## SiYOx glass (Si:Y = 95:5)
ML-r2SCAN meta-GGA results
remark: a learned potential made the glass
per-atom formation energy: -3.0 eV atom⁻¹